README: all listed values are machine-learned estimates of what the stated method would give and should not be cited as calculations or measurements. Some random noise has been added.

Based on ML-estimated HSE, the association energy (neutral pair from neutral constituents, isolated defects minus complex) for a defect pair of bismuth on the zinc site and silicon on the selenium site in ZnSe (zinc selenide) is estimated at 3.0 eV.
Using ML-estimated HSE, we find that the association energy (neutral pair from neutral constituents, energy released on pairing) for a vacancy of O next to interstitial Pd in HfZrO4 (Pc, an ordered alloy) is about 3.2 eV.
The binding energy (positive if they attract) (between neutral defects) that ML-estimated HSE assigns to a nearest-neighbor H_i–Cl_P pair in zinc-blende gallium phosphide (F-43m) is 1.6 eV.
The ML-estimated HSE neutral-pair binding energy for a vacancy left by a missing W atom paired with substitutional Cd on the W site at nearest-neighbour distance in monolayer WSe2 is about 1.0 eV.
In the case of the Si_O–Agᵢ center in A-lanthanum(III) oxide, the binding energy (energy cost of separating the pair) for neutral pair from neutral constituents from ML-estimated HSE is 2.6 eV.
Next is Ga_Zn–Pd_Zn in wurtzite ZnO, where ML-estimated HSE puts the complex binding energy (positive = bound) for neutral pair from neutral constituents at 1.4 eV.
The association energy for neutral defects (energy released on pairing) for Si(Sc)–N(i) in C-type scandia, according to ML-estimated HSE, is 3.81 eV.
In this work, the association energy (> 0 is attractive) for neutral defects for the vacancy–zirconium complex (V_{P}–Zr_{In}) in ZB InP at the ML-estimated HSE level is 0.7 eV.
Going by ML-estimated HSE, the association energy (energy released on pairing, with all species neutral) for C occupying one Se site immediately neighbouring one Te atom in place of a host Se atom in monolayer MoSe2 should be 0.4 eV.
Using ML-estimated HSE, we find that the binding energy (positive if they attract) (between neutral defects) for Sb on O's site next to Ta on In's site in bixbyite In2O3 (Ia-3) is 0.0 eV.
The ML-estimated HSE prediction for the binding energy Eb (energy released on pairing) for neutral defects of a Ge–vacancy defect pair (Ge_Hf–V_Hf) in monoclinic ordered Hf0.5Zr0.5O2 (Pc, monoclinic, modeled as an ordered alloy) is 0.2 eV.
The ML-estimated HSE result for the binding energy (positive if they attract) (between neutral defects) of Bi on F's site next to P on Ca's site in CaF2 (Fm-3m) is about 6.5 eV.
